Note: every value here is a machine-learned estimate of the named method's result; none was calculated or measured. Some random noise has been added.

We consider the In(101)/rock salt-structured TaN(110) junction incorporating an amount of O equivalent to 1.09 ML (remark: this method has passed no lab check, and failed one on pairs that react), for which the ML-estimated r2SCAN+rVV10 relaxed work of separation (cost per unit area of detaching the film, with the impurity on the more favourable face) is about 0.5 J m-2.
Property: binding energy (positive if they attract) (between neutral defects); system: a defect pair of a Ta interstitial and a Ti interstitial in zinc-blende BN; ML-estimated HSE06 value: 3.5 eV.
At the ML-estimated r²SCAN level, the interface segregation energy (lowest-energy interface site minus semiconductor bulk site) for an extra Ta atom between lattice sites at the buried interface of Sc3Si5-covered Si(001) (remark: an idealized interface) is about -1.7 eV.
Density functional theory with ML-estimated HSE06 puts the Eb for neutral defects (positive if bound) for the As_O–W_i center in wurtzite beryllia (P63mc) at 6.5 eV.
We report the ML-estimated HSE06 E_bind for neutral defects (energy released on pairing) for substitutional Ga next to substitutional Sn (Ga_Si–Sn_Si) in silicon as about 0.3 eV.
According to ML-estimated r²SCAN, the relaxed separation energy per unit area for the Au(111)/SrMoO4(001) interface after the addition of H at 1.07 monolayer coverage (remark: not checked against measurements) equals 0.0 J m-2.
We consider W2C(101) coated with Au(001), with B impurities at 1.3e15 cm⁻² at the boundary (remark: not checked against measurements), for which the ML-estimated r²SCAN relaxed film-substrate work of separation is 2.0 J m-2.
